Predictions of a model fitted to DFT for materials that may not exist (not first-principles results):

| Formula | Functional | Remark | Electron barrier [eV] |
|---|---|---|---|
| Pt2Sn3/GaN(0001) | ML-r²SCAN with HSE06 band edges | this method failed a lab check | 0.98 |
| YAu/H-terminated diamond(001) | ML-r²SCAN with HSE06 band edges | this method failed a lab check | 3.79 |
| Ni2In3/4H-SiC(0001) | ML-r²SCAN with HSE06 band edges | this method failed a lab check | 1.27 |
| Nb3Ge/GaN(000-1) | ML-r²SCAN with HSE06 band edges | this method failed a lab check | 0.82 |
| YAu on GaN(0001) | ML-r²SCAN with HSE06 band edges | this method failed a lab check | 1.12 |
| W2B/SiGe(110) | ML-r²SCAN with HSE06 band edges | this method failed a lab check | 0.60 |
| VIr3/c-BN(110) | ML-r²SCAN with HSE06 band edges | this method failed a lab check | 3.26 |
| ScRh3/F-terminated diamond(111) | ML-r²SCAN with HSE06 band edges | this method failed a lab check | 0.70 |
| CoGa3/AlGaAs2(001) | ML-r²SCAN with HSE06 band edges | this method failed a lab check | 0.88 |
| Ta3Sn on Cd2SeTe(110) | ML-r²SCAN with HSE06 band edges | this method failed a lab check | -0.13 |
| CuTe/GaN(000-1) | ML-r²SCAN with HSE06 band edges | this method failed a lab check | 1.98 |
| Hf5Ge3/InAs(110) | ML-r²SCAN with HSE06 band edges | this method failed a lab check | -0.47 |
| Ta5Si3/InAlAs2(001) | ML-r²SCAN with HSE06 band edges | this method failed a lab check | 0.59 |
| K/O-terminated diamond(110) | ML-r²SCAN with HSE06 band edges | this method failed a lab check | 3.34 |
| LaPd3 on AlN(10-10) | ML-r²SCAN with HSE06 band edges | this method failed a lab check | 2.82 |
| V3Ir/Si(110), with Er segregated at the interface | ML-r²SCAN with HSE06 band edges | this method failed a lab check; 4f levels left out | 0.40 |